Surrogate-model predictions

cubic LiZn(100) on a cubic ThSe(100) substrate by estimated r²SCAN+rVV10 → work of separation 1.1 J/m²
hexagonal Ti2GaN(0001) on an orthorhombic Cr3C(010) substrate by estimated r²SCAN+rVV10 → work of separation 5.9 J/m²
Pnma ZrPtGe(001) on F-43m AlAs(111)A by estimated r²SCAN+rVV10 (remark: this method failed a lab check: work of separation) → work of separation 2.1 J/m²
hexagonal SrCuAs(0001) on a hexagonal CaAgAs(10-10) substrate by estimated r²SCAN+rVV10 → work of separation 1.7 J/m²
tetragonal Ta3B2(100) on a cubic YSe(100) substrate by estimated r²SCAN+rVV10 → work of separation 1.9 J/m²
cubic RuAl(100) on a hexagonal Sc2O2S(0001) substrate by estimated r²SCAN+rVV10 (remark: this method failed a lab check: work of separation) → work of separation 2 J/m²
cubic Al(111) on a rhombohedral Sr3V2O8(01-12) substrate by estimated r²SCAN+rVV10 (remark: this method failed a lab check: work of separation) → work of separation 0.8 J/m²
hexagonal Co(10-10) on a cubic BaSnO3(100) substrate by estimated r²SCAN+rVV10 (remark: this method failed a lab check: work of separation) → work of separation 2.1 J/m²
cubic Nb(110) on a hexagonal La(0001) substrate by estimated r²SCAN+rVV10 → work of separation 2.7 J/m²
P63/mmc Ru(10-11) on I41/amd TbVO4(100) by estimated r²SCAN+rVV10 (remark: this method failed a lab check: work of separation) → work of separation 1.3 J/m²
P6/mmm LaZn5(11-21) on Pm-3n W(110) by estimated r²SCAN+rVV10 → work of separation 3.5 J/m²
cubic Al(111) on a cubic YZn(110) substrate by estimated r²SCAN+rVV10 → work of separation 2.3 J/m²
orthorhombic ZrSi2(010) on an orthorhombic AlGaN2(110) [wurtzite (10-10)] substrate by estimated r²SCAN+rVV10 (remark: this method failed a lab check: work of separation) → work of separation 2.3 J/m²
P4/nmm Ta2Se(001) on Pm-3m Na3OCl(100) by estimated r²SCAN+rVV10 (remark: this method failed a lab check: work of separation) → work of separation 0.4 J/m²
tetragonal IrO2(110) on an orthorhombic CuSe2(101) substrate by estimated r²SCAN+rVV10 → work of separation 1.3 J/m²
cubic Mo3Ge(100) on a monoclinic InNbO4(11-1) substrate by estimated r²SCAN+rVV10 (remark: this method failed a lab check: work of separation) → work of separation 1.9 J/m²